Estimates, from a fitted model

Columns: ML-estimated band gap [eV]; ML-estimated Debye temperature [kelvin]
Gd3B(SeO)3 is 2.01 257
AlP0.1As0.9 is 2.15 400
Cs2CoGe3Se8 is 1.84 162
Sn2S2.1O0.9 (space group Pnma, orthorhombic) is 1.54 226
Bi0.39Sb1.61Se2.73S0.27 is 1.00 176
OsGaS0.92Te0.08 is 1.08 312
Bi2Se1.4S1.6 is 0.70 180
BaCa2Sb0.3As1.7 is 1.73 242
LiC4BrH6O6 is 4.47 284
TbLuO3 is 5.53 395
K3Ga3Si7Se20 is 2.79 203
Ir0.1Nd1.9Se3 is 1.49 245
CsY2Ag3Te5 is 1.31 166
La7Ta2ClO15 is 4.27 375
Zn1.95Fe0.05O is 1.99 317
Ag8GeS5.9Se0.1 (space group Pna21, orthorhombic) is 1.21 172
CuSbPbS2.07Se0.93 is 1.09 199
Al0.576La0.064In0.13Ga0.23N is 3.82 640
SbS2Sn2Br3 is 1.92 161
Ge0.72Ba0.28S is 2.23 238
Tl4V2Ni3Se10 is 0.58 158
KCCl3 (space group P4/mbm, tetragonal) is 4.99 182
Sr2Ni0.9Mg0.1WO6 is 3.18 424
Ge0.88Sn0.12Y6Te10 is 0.79 219